# Estimates from a network trained on simulations (not calculations)

ML-DFT (r2SCAN) run on Sr2AgPd6Mo (C2/m) finished: reflectance (450 nm) = 56 %
ML-DFT (r2SCAN) run on OsTa2S4 (Imm2) finished: reflectance (450 nm) = 38 %
ML-DFT (r2SCAN) run on BiAu2Zn4 (P42/mnm) finished: reflectance (450 nm) = 69 %
ML-DFT (r2SCAN) run on IrPt4Rh2 (Cmmm) finished: reflectance (450 nm) = 74 %
ML-DFT (r2SCAN) run on Ta3V2Ru (P4/mmm) finished: reflectance (450 nm) = 52 %
ML-DFT (r2SCAN) run on PtAu2Ni3 (P4/mmm) finished: reflectance (450 nm) = 58 %
ML-DFT (r2SCAN) run on TaVGe2 (Cmcm) finished: reflectance (450 nm) = 47 %
ML-DFT (r2SCAN) run on Sc4GeC2Zr (P-6m2) finished: reflectance (450 nm) = 39 %
ML-DFT (r2SCAN) run on Nb2Cu4GeSi3 (Pmm2) finished: reflectance (450 nm) = 50 %
ML-DFT (r2SCAN) run on Au7Ga5 (C2/m) finished: reflectance (450 nm) = 69 %
ML-DFT (r2SCAN) run on Nb3GeC2 (Fddd) finished: reflectance (450 nm) = 49 %
ML-DFT (r2SCAN) run on ScPtGa3 (P-3m1) finished: reflectance (450 nm) = 52 %
ML-DFT (r2SCAN) run on TiCr2AlC2 (P63/mmc) finished: reflectance (450 nm) = 45 %
ML-DFT (r2SCAN) run on SrIn2Ge (P21/m) finished: reflectance (450 nm) = 58 %
ML-DFT (r2SCAN) run on Ni4AgSb (C2/m) finished: reflectance (450 nm) = 46 %
ML-DFT (r2SCAN) run on SrCoGa4 (Cmcm) finished: reflectance (450 nm) = 58 %